# Properties predicted by machine learning

With ML-HSE06, we obtain for Hf2SiSe6 (space group C2/c) an estimated band-gap energy of 1.63 eV.